ML estimates for possibly hypothetical materials

amorphous zirconium-tellurium-sulfur (23 at.% Zr, 57 at.% Te and 20 at.% S) by ML-r2SCAN+rVV10 (remark: a learned potential made the glass) -> volumetric mass density 5.09 g/cc
amorphous Nb16.5Hf14.1O69.4 by ML-r2SCAN+rVV10 (remark: a learned potential made the glass) -> volumetric mass density 6.37 g/cc
amorphous Sr22.4Ti18.4O59.2 by ML-r2SCAN+rVV10 (remark: a learned potential made the glass) -> volumetric mass density 4.16 g/cc
amorphous Ti62Si24Al14 oxide by ML-r2SCAN+rVV10 (remark: a learned potential made the glass) -> volumetric mass density 3.32 g/cc
amorphous Fe68Co23Al9 by ML-DFT (r2SCAN) (remark: a learned potential made the glass) -> volumetric mass density 7.48 g/cc
amorphous barium-nitrogen (27 at.% Ba and 73 at.% N) by ML-DFT (r2SCAN) (remark: a learned potential made the glass) -> volumetric mass density 4.86 g/cc
amorphous Si32.4Al8.2La2.6O8.5N48.3 by ML-r2SCAN+rVV10 (remark: a learned potential made the glass) -> volumetric mass density 3.32 g/cc
amorphous Ge32Te17Ag17Se34 by ML-r2SCAN+rVV10 (remark: a learned potential made the glass) -> volumetric mass density 5.68 g/cc